ML estimates for possibly hypothetical materials.

We ran ML-r2SCAN on PdCaNaNF (space group P4/nmm) and found that its shear modulus G is 37.3 GPa.

When a Te_Ge center in CdGeTe2 (space group I-42d) (growth conditions giving the lowest defect formation energy) is calculated with ML-r2SCAN+rVV10 with HSE06 band edges (remark: further charges may be stable), the defect formation enthalpy with the Fermi energy at midgap is 1.04 eV.

We ran ML-r2SCAN+U+rVV10 on Ir2CaO5 (space group P21/m) and found that its predicted E_gap is 0.00 eV.

We ran ML-RPBE on the (10-10) surface of Al4GeN3 (space group P63/mmc) and found that its ΔE_ads(CO) at the RPBE level is -0.76 eV.

We ran ML-PBEsol on BeTaB (space group P63/mmc) and found that its resistivity ρ at 300 K is 9.3 uOhm cm.

When Ru2AuYO6 (space group P-3) is calculated with ML-r2SCAN, the E_f is -1.55 eV atom⁻¹.

We ran ML-r2SCAN on the interface between NiP and SiGe(110) and found that its γ_int is 1.06 J/m².

When CuSeBr2 (space group C2/m) is calculated with ML-r2SCAN+rVV10, the predicted E_gap is 0.30 eV.

We ran ML-r2SCAN on the interchange of one Ag atom and one Ca atom in Ag2Ca (space group Imma) (charge: 0) and found that its energy cost of swapping two nearby atoms is 1.88 eV.

We ran ML-r2SCAN on Be8Ni4Co (space group C2) and found that its B0 is 178 GPa.

When the (110) face of OsB (osmium monoboride) (space group Cmcm) is calculated with ML-PBEsol, the E_vac − EF is 4.98 eV.

When Sn3Bi2O9 (space group C2/c) is calculated with ML-r2SCANh, the electronic dielectric constant is 4.67.

We ran ML-r2SCAN on the TaSi–a-HfSiO4 interface (remark: a learned potential made the glass) and found that its work per unit area to separate the interface without relaxation is 0.99 J/m².

When Ag3I2Br (space group P3m1) is calculated with ML-r2SCAN+rVV10, the mh* is 1.13 m_e.

When monolayer WSSe (S side down) on Rh(100) is calculated with ML-r2SCAN+rVV10 with HSE06 band edges (remark: this method failed a lab check), the barrier height ΦBn is 0.80 eV.

We ran ML-r2SCAN+rVV10 with HSE06 band edges on a Tl(10-10) contact to PdS2 monolayer (remark: this method failed a lab check) and found that its barrier height ΦBn is 0.43 eV.